Estimates for ideal, clean interfaces

Task: estimate the surrogate r2SCAN+rVV10 result for a film of tetragonal Nb4N5(001) on tetragonal Ta2Se(001).
Answer: W_sep 0.93 J/m²

Task: estimate the surrogate r2SCAN+rVV10 result for a film of hexagonal Cr2AlC(10-10) on cubic VN(100).
Answer: W_sep 1.41 J/m²

Task: estimate the surrogate r2SCAN+rVV10 result for a film of tetragonal YB4(001) on cubic Ta3Al2C(100).
Answer: W_sep 4.34 J/m²

Q: What does surrogate r2SCAN+rVV10 give for Sr(111) on SrO(001) (rock salt structure) (remark: this method failed a lab check: a work of adhesion's change between two substrates)?
A: The W_sep is 0.58 J/m².

Task: estimate the surrogate r2SCAN+rVV10 result for a film of tetragonal VNi3(001) on orthorhombic NiB(111).
Answer: W_sep 4.81 J/m²

Q: What does surrogate r2SCAN+rVV10 give for a film of rhombohedral NiS(10-11) on tetragonal CuAu(001)?
A: The W_sep is 2.41 J/m².

Q: What does surrogate r2SCAN+rVV10 give for Im-3m Mo(110) on F-43m SiGe(110) (remark: this method failed a lab check: work of separation)?
A: The W_sep is 3.7 J/m².

Q: What does surrogate r2SCAN+rVV10 give for TiN(001) on top of RhSi(110) (FeSi structure) (remark: this method has passed no lab check, and failed one on pairs that react)?
A: The W_sep is 1.72 J/m².

Task: estimate the surrogate r2SCAN+rVV10 result for a film of hexagonal NiAs(10-11) on orthorhombic PtSi(011).
Answer: W_sep 2.42 J/m²

Q: What does surrogate r2SCAN+rVV10 give for a film of cubic Cu(100) on TiSi2(010) (Fddd)?
A: The W_sep is 2.92 J/m².

Task: estimate the surrogate r2SCAN+rVV10 result for Pnma Ru2Si(010) on Pnma Ca3SiO(001) (remark: this method failed a lab check: work of separation).
Answer: W_sep 1.77 J/m²

Q: What does surrogate r2SCAN+rVV10 give for a film of tetragonal TiH2(101) on rhombohedral Ti8C5(0001)?
A: The W_sep is 4.14 J/m².

Task: estimate the surrogate r2SCAN+rVV10 result for Ir(001) on top of TaC(001) (rock salt structure) (remark: this method has passed no lab check, and failed one on pairs that react).
Answer: W_sep 4.16 J/m²

Task: estimate the surrogate r2SCAN+rVV10 result for a film of cubic Co(110) on cubic ScSb(100).
Answer: W_sep 2.22 J/m²

Task: estimate the surrogate r2SCAN+rVV10 result for a film of hexagonal HfB2(0001) on hexagonal ZnO(0001)A (remark: this method failed a lab check: work of separation).
Answer: W_sep 4.32 J/m²

Task: estimate the surrogate r2SCAN+rVV10 result for a film of rhombohedral Pd20Te7(11-20) on cubic NiSi2(111).
Answer: W_sep 2.73 J/m²

Q: What does surrogate r2SCAN+rVV10 give for a film of tetragonal W5Si3(110) on orthorhombic ScAlN2(110) [wurtzite (10-10)] (remark: this method failed a lab check: work of separation)?
A: The W_sep is 2.53 J/m².

Task: estimate the surrogate r2SCAN+rVV10 result for a film of orthorhombic ZrPtGe(100) on cubic Mo(110).
Answer: W_sep 3.86 J/m²

Q: What does surrogate r2SCAN+rVV10 give for Fm-3m HfO2(110) on P-4m2 InGaP2(100) [zincblende (110)]?
A: The W_sep is 0.94 J/m².

Q: What does surrogate r2SCAN+rVV10 give for a film of hexagonal MoP(10-10) on tetragonal BaSe3(001) (remark: this method failed a lab check: work of separation)?
A: The W_sep is 1 J/m².

Q: What does surrogate r2SCAN+rVV10 give for a film of triclinic Ca2V2O7(100) on monoclinic InTaO4(010)?
A: The W_sep is 1.13 J/m².

Task: estimate the surrogate r2SCAN+rVV10 result for a film of tetragonal Ti5Se4(110) on tetragonal TiSb2(101).
Answer: W_sep 1.05 J/m²

Task: estimate the surrogate r2SCAN+rVV10 result for P63/mmc Cd(0001) on P4/mbm KAlF4(001) (remark: this method failed a lab check: work of separation).
Answer: W_sep 0.16 J/m²

Q: What does surrogate r2SCAN+rVV10 give for a film of hexagonal Zr5Al3C(10-11) on rhombohedral RbErS2(10-14) (remark: this method failed a lab check: work of separation)?
A: The W_sep is 1.26 J/m².

Task: estimate the surrogate r2SCAN+rVV10 result for a film of cubic BaSnO3(110) on cubic KMgH3(110).
Answer: W_sep 2.51 J/m²

Q: What does surrogate r2SCAN+rVV10 give for a film of rhombohedral TeO3(01-12) on cubic MgTe2(100)?
A: The W_sep is 1.98 J/m².

Task: estimate the surrogate r2SCAN+rVV10 result for Os(0001) on top of TiO2(001) (brookite structure) (remark: this method failed a lab check: a work of adhesion's change between two substrates).
Answer: W_sep 1.48 J/m²

Task: estimate the surrogate r2SCAN+rVV10 result for Ir(001) on top of CaMoO4(001) (scheelite structure) (remark: this method failed a lab check: a work of adhesion's change between two substrates).
Answer: W_sep 1.18 J/m²

Task: estimate the surrogate r2SCAN+rVV10 result for P-6m2 TaN(10-10) on P6/mmm ZrB2(10-11).
Answer: W_sep 2.81 J/m²

Task: estimate the surrogate r2SCAN+rVV10 result for a film of cubic Y2C3(100) on cubic AgBr(100) (remark: this method failed a lab check: work of separation).
Answer: W_sep 1.53 J/m²

Q: What does surrogate r2SCAN+rVV10 give for Fm-3m PaN(100) on Pm-3m PrHg(110)?
A: The W_sep is 1.6 J/m².

Q: What does surrogate r2SCAN+rVV10 give for a film of monoclinic HfTe3(001) on monoclinic Li3TaO4(001) (remark: this method failed a lab check: work of separation)?
A: The W_sep is 0.36 J/m².